Estimates, from a fitted model

# ML-estimated formation enthalpy [eV/atom]; ML-estimated volume per atom [Å³]; ML-estimated Debye characteristic temperature [K]; ML-estimated bulk modulus [gigapascals]; ML-estimated hardness [GPa]
Sn2B3Rh6 = -0.48 12.88 354 210 7.8
Ir0.6825Rh0.2275Se2 = -0.42 18.97 240 118 4.6
PrFeTe3 (Pnma) = -0.92 27.0 191 52 2.1
GePd3 = -0.49 14.40 297 176 3.3
Dy5Te3I6Br3 = -1.69 36.7 135 21.8 1.4
AgSn3Si3 = 0.07 23.1 248 64 2.8
Ba2AgB5F20 = -3.19 13.18 235 24.8 2.2
NaNb2Ni = 0.05 17.49 287 111 4.2
ReNBr4 = -0.25 29.2 116 11.6 1.3
YTi2 = -0.03 22.0 295 72 1.9
Ag3ScSe3 = -0.74 21.8 186 58 1.0
thulium trihydride = -0.63 9.09 426 91 7.1
Rb3GaH6 = -0.27 19.24 211 13.2 1.5
SrReO3 = -2.37 12.38 429 176 9
Cu3Te2 = -0.13 19.88 212 71 1.2
Sn3.37Si0.63P2.65 = -0.15 23.7 256 49.9 3.4
Eu0.0096Al0.1504Fe2.72O4 = -1.79 10.22 558 197 8
SmGa4 = -0.49 19.61 284 73 3.4
Mg6Ni13Pt6 = -0.31 13.26 320 152 3.2
HfH4 = -0.32 7.50 467 102 5.7
Zn(BrO3)2 (Pa-3) = -0.36 14.70 255 23.8 2.5
tantalum monochloride = -0.83 21.2 171 42.7 2.9
lithium disulfide = -1.14 16.98 401 31.8 1.4
La2TiS5 = -2.12 21.5 326 73 3.1
CuTe4In2 = -0.35 31.7 176 30.5 1.6
Mo1.54Pt0.46 (Pmma) = -0.12 15.37 359 292 7.3
CsLuO2 = -2.96 17.72 290 90 5.1
manganese dihydride = -0.12 7.64 528 73 3.8
CoS0.8544Te0.0356 = -0.50 14.48 421 112 4.9
LaSnNi4 = -0.41 15.68 285 122 5.9
NaIrCl2O9 = -0.46 14.35 251 23.3 2.0
Nb2S4O13 = -1.80 14.62 286 20.0 3.6